# Machine-learning estimates for known or invented materials

* RaHg2O2Cl2 (P4/mbm), at 300 K: ML-DFT (r2SCAN) lattice thermal conductivity without isotope scattering 1.07 W/mK
* RuIrSb (Pnma): ML-DFT (r2SCAN) bulk modulus B_0 224 GPa
* (101̄0)-oriented AlTcTe₄ surface (P3̄m1): ML-DFT (r2SCAN) E_vac − E_F 5.03 eV
* Zr4TiSi4 (Amm2), (311) surface: ML-DFT (r2SCAN) surface formation energy 2.00 J/m^2
* Li₄PbNiO₆ (C2): ML-r2SCAN+U and HSE06 electronic contribution to the dielectric constant 5.05
* Cmcm FeAl6(001) on C2/m CuNbO3(021): ML-r2SCAN+rVV10 with HSE06 band edges (remark: this method failed a lab check) electron Schottky barrier 0.31 eV
* ML GaTe on a TiS₂ electrode: ML-r2SCAN+rVV10 with HSE06 band edges (remark: this method failed a lab check) electron Schottky barrier 1.81 eV
* MoAg₂S₄ in bilayer form: ML-r2SCAN+rVV10 (remark: this method failed a lab check) work of separation W_sep 0.247 J/m^2
* Cu₇Ag (Fmmm): ML-DFT (r2SCAN) formation energy per atom 0.07 eV/atom
* I4/mcm AgAuF₄ (100) grown on P4/nmm LaSF (001): ML-r2SCAN+rVV10 with HSE06 band edges valence band lineup (AgAuF₄ measured from LaSF) -0.62 eV
* BaSi7As10 (P1), La on Ba's site: ML-r2SCAN with HSE06 band edges (remark: further charges may be stable) donor level (+1/0) above E_v 1.04 eV
* NaBeAsO₄ (I4̄): ML-r2SCAN0 static ε_r 5.62
* amorphous Al₀.₅₄Ti₀.₂₉La₀.₁₇O₁.₆₅: ML-r2SCAN with HSE06's shift (remark: a learned potential made the glass; this method failed a lab check) estimated Tauc gap 4.49 eV
* Ag2CaGeSe4 (I-42m), (001) surface, from the bulk band edges: ML-hybrid DFT (HSE06) ionization potential (IP) 5.57 eV
* (101̄2)-oriented LiCa₂Al₁₁SbIr₃ surface (P6₃/mmc): ML-DFT (r2SCAN) E_vac − E_F 3.77 eV
* Li₄Sr₄Ge₂S₅ (R3̄m): ML-DFT (r2SCAN) formation energy per atom -1.67 eV/atom